Machine-learning estimates, not calculations

Formula	Method	Remark	Work of separation W_sep [J m⁻²]
film of PtSn2(111) on hexagonal CdS(0001)B	ML-r2SCAN+rVV10	this method failed a lab check: work of separation	0.82
film of Zr5Te4(110) on NdCd(100)	ML-r2SCAN+rVV10	-	1.62
Fm-3m RbBr(110) on I-42d MgSiAs2(110)	ML-r2SCAN+rVV10	-	0.34
Fm-3m Cs2TeBr6(111) on P-3m1 Pd3P2S8(0001)	ML-r2SCAN+rVV10	-	0.09